Machine-learned estimates follow: all values approximate what the named method would give, and none is a calculation or measurement. Some random noise has been added.

Next is CaGe (CrB type) on Ge(001) with an extra B atom between lattice sites at the interface (remark: an idealized interface), where ML-estimated r2SCAN puts the segregation energy (dopant energy at the best interface site minus that inside the semiconductor) at -2.2 eV.
The ML-estimated HSE06 result for the neutral complex binding energy of a defect pair in LaAlO3 (R-3c) with an extra Ta atom between lattice sites next to one Nb atom in place of a host Al atom is 1.5 eV.
Entry for one Na atom in an interstitial position at the interface that Ge(001) forms with MoSi2 (MoSi2 type) (remark: an idealized interface): ML-estimated r2SCAN dopant segregation energy (best interface site relative to the semiconductor interior, negative if the interface is preferred) = -1.9 eV.
For an extra F atom between lattice sites in the interfacial region of CuS2/Si(001) (remark: an idealized interface), ML-estimated r2SCAN gives the interface segregation energy (referenced to the dopant inside the semiconductor, negative if the best interface site attracts it) as -1.45 eV.
For GeO2 (P3121) with the Sb_Ge substitutional defect sitting right next to the O vacancy, the ML-estimated HSE06 pair binding energy (neutral charge states, negative if unbound) is 1.9 eV.
As for Cu at an interstitial site adjacent to the Ti interstitial in GaSb, the neutral-state binding energy with ML-estimated HSE06 comes out at about 0.8 eV.
Here the segregation energy (energy change on moving the dopant from inside the semiconductor to its most stable interface site) for the VGe2/Si(111) heterointerface hosting substitutional N (remark: an idealized interface) is given by ML-estimated r2SCAN as -2.3 eV.
Within the ML-estimated r2SCAN approximation, the energy of segregation (dopant at the optimal interface site minus dopant in the semiconductor) for Nb at an interstitial site at the buried interface of Nb3Ge-covered Si(111) (remark: an idealized interface) takes the value -3.0 eV.
The ML-estimated r2SCAN result for the dopant segregation energy of the Sc interstitial where ScNiGa2 (relaxed from COD 1522446) meets Si(001) (remark: an idealized interface) is -2.23 eV.
The ML-estimated HSE06 binding energy (separated minus paired, all defects neutral) for cuprite Cu2O containing one P atom in place of a host O atom and the Zn_i defect as nearest neighbours is 1.9 eV.
Question: For a single C interstitial at an interface site in the amorphous Al0.6Si0.4O1.7/Si(001) stack (remark: an idealized interface; a learned potential made the glass), what is the dopant segregation energy (best interface site relative to the semiconductor interior, negative if the interface is preferred) in ML-estimated r2SCAN? Answer: -1.8 eV.
The ML-estimated HSE06 value of the binding energy (drop in energy from two distant neutral defects to one neutral pair) for a pair of adjacent defects in monolayer MoS2 comprising the Pt adatom and an adsorbed S atom is about 2.82 eV.
Question: For Te at a site normally held by Si where Pd meets SiGe(001) (remark: an idealized interface), what is the energy of segregation (dopant at the optimal interface site minus dopant in the semiconductor) in ML-estimated r2SCAN? Answer: -1.9 eV.
In the ML-estimated r2SCAN description of an extra Al atom between lattice sites at the interface of Si(110) with an overlayer of YZn3 (remark: an idealized interface), the dopant segregation energy is -2.0 eV.
We report the ML-estimated r2SCAN work of separation for B-ended aluminium diboride-type HfB2(0001) coated with Ag(111), with 1/3 ML of H at the boundary (remark: not checked against measurements) as 1.2 J/m².
The binding energy (energy released when two neutral defects form a neutral pair) for the B-on-Ge substitution next to the Cr interstitial in SiGe, ordered as zinc blende (the real alloy is random), according to ML-estimated HSE06, is 1.22 eV.
As for the Mg(0001)/bixbyite-type Sc2O3(110) interface after the addition of 4.4 S atoms per square nanometre (remark: this method failed a lab check: a work of adhesion's change between two substrates), the relaxed film-substrate work of separation with ML-estimated r2SCAN+rVV10 comes out at 1.1 J/m2.
Using ML-estimated HSE06, we find that the neutral-pair binding energy (positive when the pair is more stable than its separate neutral parts) for a pair of adjacent defects in rutile TiO2 comprising the H-on-O substitution and one Bi atom in place of a host O atom is about 0.1 eV.
